Estimates for ideal, clean interfaces

{"compound": "tetragonal TaRu (101) grown on hexagonal osmium (10-11)", "method": "surrogate r2SCAN+rVV10", "work of separation [J/m²]": 6.39}
{"compound": "orthorhombic LaRh (001) grown on hexagonal cobalt (0001)", "method": "surrogate r2SCAN+rVV10", "work of separation [J/m²]": 2.74}
{"compound": "orthorhombic dinickel silicide (101) grown on hexagonal sodium phosphide (0001)", "method": "surrogate r2SCAN+rVV10", "remark": "this method failed a lab check: work of separation", "work of separation [J/m²]": 1.4}
{"compound": "orthorhombic Cu3Sn (100) grown on hexagonal neodymium (0001)", "method": "surrogate r2SCAN+rVV10", "work of separation [J/m²]": 2.39}
{"compound": "I4/mcm W5Si3(101) on Cmcm YSi(001)", "method": "surrogate r2SCAN+rVV10", "work of separation [J/m²]": 2.94}
{"compound": "cubic barium selenide (100) grown on cubic mercuric fluoride (111)", "method": "surrogate r2SCAN+rVV10", "work of separation [J/m²]": 1.24}
{"compound": "I4/mmm MoSi2(001) on P42/mnm IrO2(100)", "method": "surrogate r2SCAN+rVV10", "work of separation [J/m²]": 3.77}
{"compound": "Ibam V6Si5(010) on P63/mmc Hf(10-10)", "method": "surrogate r2SCAN+rVV10", "work of separation [J/m²]": 4.37}
{"compound": "cubic MgAg (111) grown on hexagonal LaZn5 (0001)", "method": "surrogate r2SCAN+rVV10", "work of separation [J/m²]": 2.35}
{"compound": "tetragonal Nb3B2 (111) grown on tetragonal silver gallium selenide (110)", "method": "surrogate r2SCAN+rVV10", "remark": "this method failed a lab check: work of separation", "work of separation [J/m²]": 2.8}
{"compound": "Fm-3m TiN(100) on C2/m Ga4GeO8(20-1)", "method": "surrogate r2SCAN+rVV10", "remark": "this method failed a lab check: work of separation", "work of separation [J/m²]": 1.02}
{"compound": "iron (110) coating on magnesium fluoride (101) (rutile type)", "method": "surrogate r2SCAN+rVV10", "remark": "this method failed a lab check: a work of adhesion's change between two substrates", "work of separation [J/m²]": 0.99}
{"compound": "cubic beryllium telluride (110) grown on orthorhombic calcium zirconate (010)", "method": "surrogate r2SCAN+rVV10", "work of separation [J/m²]": 1.18}
{"compound": "P6/mmm TaB2(10-12) on I4/mcm W2B(101)", "method": "surrogate r2SCAN+rVV10", "work of separation [J/m²]": 4.31}
{"compound": "orthorhombic YGe3 (010) grown on cubic niobium (110)", "method": "surrogate r2SCAN+rVV10", "work of separation [J/m²]": 4.18}
{"compound": "hexagonal aluminum diboride (0001) grown on orthorhombic diniobium carbide (201)", "method": "surrogate r2SCAN+rVV10", "work of separation [J/m²]": 4.32}
{"compound": "tetragonal Gd2BiO2 (001) grown on tetragonal BST50 (110) [perovskite (100)]", "method": "surrogate r2SCAN+rVV10", "remark": "this method failed a lab check: work of separation", "work of separation [J/m²]": 3}
{"compound": "Im-3m W(110) on C2/m CoGe(110)", "method": "surrogate r2SCAN+rVV10", "work of separation [J/m²]": 4.64}
{"compound": "P63/mmc Ti2InN(0001) on Fm-3m Ir(100)", "method": "surrogate r2SCAN+rVV10", "work of separation [J/m²]": 7.04}
{"compound": "lead (111) coating on lead fluoride (110) (fluorite type)", "method": "surrogate r2SCAN+rVV10", "remark": "this method failed a lab check: a work of adhesion's change between two substrates", "work of separation [J/m²]": 0.34}
{"compound": "orthorhombic silver sulfate (001) grown on tetragonal terbium phosphate (110)", "method": "surrogate r2SCAN+rVV10", "work of separation [J/m²]": 1.14}
{"compound": "P42/mnm SnO2(100) on P213 ZrOS(110)", "method": "surrogate r2SCAN+rVV10", "work of separation [J/m²]": 0.95}
{"compound": "P6422 TaSi2(10-10) on P4/nmm SrTiN2(001)", "method": "surrogate r2SCAN+rVV10", "remark": "this method failed a lab check: work of separation", "work of separation [J/m²]": 2.04}
{"compound": "cubic NbIr3 (111) grown on hexagonal aluminum nitride (11-20)", "method": "surrogate r2SCAN+rVV10", "remark": "this method failed a lab check: work of separation", "work of separation [J/m²]": 2.88}
{"compound": "rhombohedral aluminum fluoride (01-12) grown on cubic holmium nitride (100)", "method": "surrogate r2SCAN+rVV10", "work of separation [J/m²]": 0.65}
{"compound": "orthorhombic Ir2Si (001) grown on cubic indium monotelluride (110)", "method": "surrogate r2SCAN+rVV10", "work of separation [J/m²]": 2.06}
{"compound": "cubic HoRh (110) grown on hexagonal lanthanum bromide (10-10)", "method": "surrogate r2SCAN+rVV10", "remark": "this method failed a lab check: work of separation", "work of separation [J/m²]": 0.71}
{"compound": "cubic niobium-tin (110) grown on cubic bismuth ruthenate (110)", "method": "surrogate r2SCAN+rVV10", "work of separation [J/m²]": 5.07}
{"compound": "monoclinic CuAl (001) grown on hexagonal palladium monotelluride (10-10)", "method": "surrogate r2SCAN+rVV10", "work of separation [J/m²]": 1.9}
{"compound": "tetragonal dititanium nitride (210) grown on cubic germanium (110)", "method": "surrogate r2SCAN+rVV10", "remark": "this method failed a lab check: work of separation", "work of separation [J/m²]": 2.94}
{"compound": "Pnnm RuP2(010) on I-42d SiO2(101)", "method": "surrogate r2SCAN+rVV10", "work of separation [J/m²]": 1.78}
{"compound": "orthorhombic Nb2B3 (010) grown on cubic beryllium telluride (110)", "method": "surrogate r2SCAN+rVV10", "remark": "this method failed a lab check: work of separation", "work of separation [J/m²]": 2.1}